Learned estimates of DFT results for possibly hypothetical materials.

ML-DFT-r2SCAN run on FeNi12Ge3 (space group P4/mmm) finished: ρλ along the worst axis = 40.0 ×10⁻¹⁶ Ω m²
ML-r2SCAN+rVV10 run on MgY2F8 (space group C2/m) finished: predicted smallest direct band-gap energy Eg,dir = 8.01 eV
ML-r2SCAN+U run on Pb2MnO4 (space group P4122), at 300 K finished: median heat-carrier MFP = 38 nm
ML-r2SCAN+rVV10 run on palladium diselenide (space group P-3m1) finished: R at λ = 633 nm = 68.1 %
ML-r2SCAN+rVV10 run on MgHg3S4 (space group I-42m) finished: F_vib(600 K) = -194 meV atom⁻¹
ML-r2SCAN+rVV10 and r2SCAN run on ZnAl2Se2S2 (space group Pm) finished: conduction-band Fröhlich electron–phonon coupling constant = 0.67
ML-r2SCAN shifted to the HSE06 gap run on Sr2LaURu2F19 (space group I-4c2) finished: E_onset (direct absorption, α = 10/μm) = 4.92 eV
ML-DFT-r2SCAN run on YHfNa2Ge2 (space group P-6m2) finished: elastic stiffness constant C44 = 30.8 GPa